Estimated by a model fitted to DFT

Formula	Theory	Remark	Interface separation energy [J m⁻²]
Fe(110) grown on Cu3NbS4(110)	ML-r2SCAN+rVV10	this method failed a lab check: work of separation	1.37
AlB2-type YSi2(10-10) grown on La2O2S(0001)	ML-r2SCAN+rVV10	this method failed a lab check: work of separation	0.83
TiC(100) grown on Cs2P3(001)	ML-r2SCAN+rVV10	this method failed a lab check: work of separation	0.31
hexagonal CdSe(11-20) grown on Ba2OTe(001)	ML-r2SCAN+rVV10	-	0.52
Ti5Al2C3(0001) grown on Tc(10-10)	ML-r2SCAN+rVV10	-	5.18
Zn2SnO4(010) [spinel (110)] grown on InAs(110)	ML-r2SCAN+rVV10	-	1.54
Pm-3m LaPd3(100) on I-42d AgAlSe2(101)	ML-r2SCAN+rVV10	this method failed a lab check: work of separation	1.82
MgO(100) grown on CuBS2(103)	ML-r2SCAN+rVV10	-	0.52
Pnma Ir3Si4(100) on Pbam Y4C5(100)	ML-r2SCAN+rVV10	-	2.47
P6/mmm LaCu2(10-10) on P-4m2 InGaAs2(100) [zincblende (110)]	ML-r2SCAN+rVV10	this method failed a lab check: work of separation	2.02
HfMo2(110) grown on LaFeO3(100)	ML-r2SCAN+rVV10	this method failed a lab check: work of separation	3.01
Cd(0001) grown on CaMoO4(001)	ML-r2SCAN+rVV10	this method failed a lab check: work of separation	0.47
HfN(100) grown on NbGa3(001)	ML-r2SCAN+rVV10	-	2.32
CoSn2(101) grown on hexagonal C(0001)	ML-r2SCAN+rVV10	-	0.3
LaRu2(111) grown on MgF2(101)	ML-r2SCAN+rVV10	this method failed a lab check: work of separation	0.87
Li(100) grown on rhombohedral Al2O3(01-12)	ML-r2SCAN+rVV10	this method failed a lab check: work of separation	1.31
NdCd(110) grown on ZrTe(10-10)	ML-r2SCAN+rVV10	-	1.24
Pm-3m LaCd(100) on Pnma NaMgF3(101)	ML-r2SCAN+rVV10	this method failed a lab check: work of separation	1.06
NbAu2(10-10) grown on SrMg2N2(0001)	ML-r2SCAN+rVV10	this method failed a lab check: work of separation	2.7
F-43m HoAuSn(110) on P63/mmc BN(0001)	ML-r2SCAN+rVV10	-	0.35
TiAl(110) grown on Pd(100)	ML-r2SCAN+rVV10	-	5.59
NdMg2(111) grown on InS(101)	ML-r2SCAN+rVV10	this method failed a lab check: work of separation	2.23
Cs2O(0001) grown on BaMg2P2(0001)	ML-r2SCAN+rVV10	-	0.26
Fm-3m YSe(100) on Cmcm YGe3(001)	ML-r2SCAN+rVV10	-	1.59